1. La4Y2Cu2Ni2Pd in P3m1: ML-r2SCAN resistivity ρ at 300 K 97 micro-ohm cm
2. trigonal Ca3Np2PuN6 in P3, no. 143: ML-r2SCAN bulk modulus 124 GPa
3. strontium cyanamide (01-12) (R-3m) on top of lead sulfide (110) (Fm-3m), coincidence cell 2: ML-r2SCAN+rVV10 (remark: this method failed a lab check) ideal work of separation (W_sep) 0.53 J m⁻²
4. tetragonal HfPbO4 in I4_1/a, no. 88: ML-r2SCAN low-frequency dielectric constant 45.3
5. amorphous Si57Mg16B15Al12 oxide: ML-r2SCAN+rVV10 (remark: a learned potential made the glass) mass density (ρ) 2.39 g/cm3
6. trigonal Hf2N2Se in P-3m1, no. 164, neutral Se vacancy, in the selenium-rich limit: ML-r2SCAN defect formation enthalpy ΔHf 3.63 eV
7. rhombohedral BiSc7In24S48 in R3, no. 146: ML-HSE06 ε∞ 7.16
8. orthorhombic Ba2YInSe5 in Cmc2_1, no. 36, temperature: 300 K: ML-r2SCAN+rVV10 phonon thermal conductivity of the isotopically pure crystal 1.78 W/(m K)
9. VPt3/H-terminated diamond(111) interface: ML-r2SCAN interfacial energy γ 0.84 J m⁻²
10. non-crystalline In46As26Sn23Sb5: ML-r2SCAN (remark: a learned potential made the glass) static k value 29.2
11. cubic KBaYWO6 in F-43m, no. 216: ML-r2SCAN average electron effective mass 0.74 mₑ
12. Tl solute in Pt at 600 K: ML-r2SCAN ΔG_seg at grain boundaries -0.45 eV
13. trigonal BaGaSnH in P3m1, no. 156, K-on-Ba substitution: ML-r2SCAN with HSE06 band edges (remark: further charges may be stable) (0/−) charge transition level above the VBM 0.01 eV
14. trigonal Sr2CaO3 in P-3m1, no. 164, Sn-on-Ca substitution, under the most favorable growth conditions for the defect: ML-r2SCAN with HSE06 band edges (remark: further charges may be stable) midgap formation energy 0.56 eV
15. monoclinic Cs14Fe4O13 in P2_1/c, no. 14: ML-r2SCAN+U valence-band hole effective mass 29.0 mₑ
16. hexagonal Li7AgHg4Se8(0001) surface in P-6m2, no. 187: ML-r2SCAN+rVV10 surface energy σ 0.31 J m⁻²
17. glassy Se40Ge36As24: ML-r2SCAN (remark: a learned potential made the glass) static k value 15.7
18. glassy Si0.9Ca0.1O1.09N0.54: ML-r2SCAN+rVV10 (remark: a learned potential made the glass) modulus of elasticity 115 GPa
19. monoclinic C4H8N4 in P2_1/c, no. 14: ML-HSE06 ε∞ 2.66
20. monoclinic LiGaSi11Au3 in P2_1, no. 4: ML-r2SCAN bulk modulus 91 GPa
21. monoclinic Lu4BeCu8Si4O19 in C2/c, no. 15: ML-HSE06 predicted bandgap 3.48 eV
22. crystalline Hf3Nb in contact with silica: ML-r2SCAN (remark: a learned potential made the glass; this method failed a lab check) effective gate work function φm,eff 3.69 eV
23. orthorhombic Fe3Ta3Pt2 in Pmmm, no. 47, neutral Ta vacancy, in the tantalum-rich limit: ML-r2SCAN defect formation enthalpy ΔHf 2.00 eV
24. dititanium nitride (111) with a ruthenium(0001) overlayer: ML-r2SCAN+rVV10 (remark: this method failed a lab check) separation work 4.12 J m⁻²
25. monoclinic aluminum tantalate in P2/c, no. 13: ML-r2SCAN high-frequency dielectric constant ε∞ (r2SCAN) 4.29
26. tetragonal LaCoGaAs in P4/nmm, no. 129: ML-r2SCAN (remark: without LO-TO splitting) highest optical phonon frequency at Γ 254 cm-1
27. orthorhombic TiZn4Fe2Ir9(010) surface in Cmmm, no. 65: ML-r2SCAN vacuum work function 4.85 eV
28. glassy TiO2-SiO2-MgO-Y2O3 (molar ratio 43.7:24:23:9.3): ML-r2SCAN (remark: a learned potential made the glass) predicted band gap (tail states included) 3.24 eV
29. Ba5Sb2 in I4, neutral Ba vacancy, Ba-rich: ML-r2SCAN+rVV10 defect formation enthalpy ΔHf 0.68 eV
30. tetragonal Li2BaInSe4 in I-42m, no. 121: ML-r2SCAN+rVV10 formation energy per atom -1.33 eV/atom
31. triclinic Ac2Zr2Si2O11 in P1, no. 1: ML-HSE06 ε∞ 3.49
32. cubic Cu6SnWSe8 in F-43m, no. 216, Al-on-Cu substitution: ML-HSE06 (remark: further charges may be stable) (+/0) charge transition level above the VBM 0.87 eV